crystal & space group & theory & bulk modulus [GPa] \\
\hline
BBe3FeGd & Pbam, #55 & ML-r²SCAN & 120 \\